1. CdFe₂Te₄ in Pc: ML-r2SCAN CBM effective mass 3 m_e
2. C2H10F10K2Pu2 in C2/c: ML-r²SCAN+rVV10 CBM effective mass 41 m_e
3. MgSnGe3O9 in P-6c2: ML-r2SCAN CBM effective mass 0.4 m_e
4. Ca2BN2Br in R-3m: ML-r2SCAN CBM effective mass 0.5 m_e
5. VGaTeO₇ in C2/m: ML-r2SCAN CBM effective mass 2.5 m_e
6. K5LiO2Se in P1: ML-r²SCAN+rVV10 CBM effective mass 0.4 m_e
7. MgHfWO₆ in P4/nmm: ML-HSE06 with spin-orbit coupling where it matters CBM effective mass 1.3 m_e
8. CuZnW2O8 in P-1: ML-r²SCAN+U CBM effective mass 8 m_e
9. K₃Sr₄MgTl₃F₁₆ in P6̄c2: ML-r2SCAN CBM effective mass 1.0 m_e
10. Sr₂SnTe₄ in P2₁/c: ML-r²SCAN+rVV10 CBM effective mass 0.6 m_e
11. La₄Pa₃S₃Br₃O₉ in R3m: ML-r2SCAN CBM effective mass 9 m_e
12. KAgTiF₆ in P3̄1c: ML-r2SCAN CBM effective mass 32 m_e